ML-r²SCAN+rVV10 gives a two-layer CuInSb2Se6 slab (remark: this method failed a lab check) a separation work of 0.342 J m⁻².